Estimates, from a fitted model

Table. ML-estimated heat of formation [eV/atom].
Cr2SiUO4: -2.42
yttrium thorium gallium oxide (Y<sub>2.93</sub>Th<sub>0.07</sub>Ga<sub>5</sub>O<sub>12</sub>) (Ia-3d, #230): -2.94
protactinium selenide (PaSe<sub>13</sub>): -0.26
uranium tungsten oxide (UWO<sub>6</sub>): -2.66
thorium zirconium bromide (Th<sub>0.08</sub>Zr<sub>0.92</sub>Br<sub>2.87</sub>): -1.65
Np<sub>3</sub>In<sub>2</sub>Sb<sub>5</sub>S<sub>9</sub>: -1.01
CaPo: -1.58
neptunium sulfide (Np<sub>2</sub>S<sub>5</sub>): -1.55